Machine-learning estimates, not calculations

formula; theory; remark; work of separation [J/m²]
TaRu(110)/TmAu(110); surrogate r2SCAN+rVV10; -; 3.38
Pnnm Pd2B(101) on P-3m1 TiTe2(0001); surrogate r2SCAN+rVV10; -; 0.94
Sr2PdO3(101)/Si(111); surrogate r2SCAN+rVV10; -; 0.97
Fd-3m TiW(100) [bcc (100)] on Fm-3m CaS(100); surrogate r2SCAN+rVV10; this method failed a lab check: work of separation; 1.07
GaO2H(100)/cubic GeTe(100); surrogate r2SCAN+rVV10; -; 0.26
Ca(111)/Ti5Se4(110); surrogate r2SCAN+rVV10; -; 1.2
LiPd(10-10)/PtSi(101); surrogate r2SCAN+rVV10; -; 3.35
W5Si3(100)/ThNi2(0001); surrogate r2SCAN+rVV10; -; 4.39
K(110) coating on HfO2(001) (baddeleyite structure); surrogate r2SCAN+rVV10; this method failed a lab check: a work of adhesion's change between two substrates; 0.81
Pmmn RuB2(100) on Pm-3m NiAl(110); surrogate r2SCAN+rVV10; -; 3.67
La(001) coating on Al2O3(11−20) (corundum structure); surrogate r2SCAN+rVV10; this method failed a lab check: a work of adhesion's change between two substrates; 1.4
KNdS2(10-14)/MoO3(100); surrogate r2SCAN+rVV10; -; 0.61
MnIr(110)/Bi2O2Te(101); surrogate r2SCAN+rVV10; this method failed a lab check: work of separation; 1.84
Ag(100)/NbP(001); surrogate r2SCAN+rVV10; -; 2.74
Ag(001) on Bi2O3(−101) (bismite structure); surrogate r2SCAN+rVV10; this method failed a lab check: a work of adhesion's change between two substrates; 0.8
Bi(0001) coating on C(001) (diamond structure); surrogate r2SCAN+rVV10; this method failed its lab check; 0.69
NbAs(001)/LaPb3(100); surrogate r2SCAN+rVV10; -; 2.86
SrMnO3(110)/GaP(110); surrogate r2SCAN+rVV10; -; 1.33
Li(110)/YAg(100); surrogate r2SCAN+rVV10; -; 1.59
PbBr2(001)/SmSI(0001); surrogate r2SCAN+rVV10; -; 0.26
PdTe(10-11)/Pt2Si(101); surrogate r2SCAN+rVV10; -; 1.92
La(111) on Si3N4(10−10) (α-silicon nitride structure); surrogate r2SCAN+rVV10; this method failed its lab check; 3.4
I4/mmm Pt2Si(112) on Pm-3m PbTiO3(110); surrogate r2SCAN+rVV10; this method failed a lab check: work of separation; 1.54
MgCu2(110)/Sr2ZnN2(110); surrogate r2SCAN+rVV10; this method failed a lab check: work of separation; 1.66